Estimates for ideal, clean interfaces

Ta2AlC(0001) [P63/mmc]/MgCN2(01-12) [R-3m] / ML-estimated r2SCAN+rVV10 (remark: this method failed a lab check: work of separation) / work of separation (WoS): 1.53 J/m2
ScSe(100) [Fm-3m]/SrPd5(10-10) [P6/mmm] / ML-estimated r2SCAN+rVV10 / work of separation (WoS): 2.83 J/m2
Pm-3m LiTl(100) on Pnma Sr3GeO(010) / ML-estimated r2SCAN+rVV10 (remark: this method failed a lab check: work of separation) / work of separation (WoS): 0.92 J/m2
MgCu2(110) [Fd-3m]/NiS(11-20) [R3m] / ML-estimated r2SCAN+rVV10 / work of separation (WoS): 2.06 J/m2
TaN(10-10) [P-62m]/Pt2Si(100) [I4/mmm] / ML-estimated r2SCAN+rVV10 / work of separation (WoS): 3.32 J/m2
I4/mmm Sr2ZnN2(110) on Fm-3m RbF(100) / ML-estimated r2SCAN+rVV10 / work of separation (WoS): 0.41 J/m2
AgInTe2(110) [I-42d]/InGaSb2(100) [P-4m2] [zincblende (110)] / ML-estimated r2SCAN+rVV10 / work of separation (WoS): 0.98 J/m2
TmIn3(100) [Pm-3m]/BaF2(110) [Fm-3m] / ML-estimated r2SCAN+rVV10 (remark: this method failed a lab check: work of separation) / work of separation (WoS): 0.7 J/m2
ZrSi(010) [Cmcm]/La(0001) [P63/mmc] / ML-estimated r2SCAN+rVV10 / work of separation (WoS): 2.37 J/m2
LaH2(111) [Fm-3m]/BaSnO3(100) [Pm-3m] / ML-estimated r2SCAN+rVV10 (remark: this method failed a lab check: work of separation) / work of separation (WoS): 2.69 J/m2
CoB(210) [Pnma]/Bi2GeO5(100) [Cmc21] / ML-estimated r2SCAN+rVV10 (remark: this method failed a lab check: work of separation) / work of separation (WoS): 1.57 J/m2
Ba3MgNb2O9(0001) [P-3m1]/Sr3V2O8(0001) [R-3m] / ML-estimated r2SCAN+rVV10 / work of separation (WoS): 1.99 J/m2
GaSe(0001) [P63/mmc]/WS2(0001) [P63/mmc] / ML-estimated r2SCAN+rVV10 / work of separation (WoS): 0.28 J/m2
film of Cu(001) on Si-terminated A15-type V3Si(111) / ML-estimated r2SCAN+rVV10 (remark: this method has passed no lab check, and failed one on pairs that react) / interfacial cleavage energy: 3.33 J/m2
YGe(001) [Cmcm]/Cu(100) [Fm-3m] / ML-estimated r2SCAN+rVV10 / work of separation (WoS): 2.25 J/m2
LaCd(111) [Pm-3m]/Bi4Se3(0001) [R-3m] / ML-estimated r2SCAN+rVV10 / work of separation (WoS): 2.55 J/m2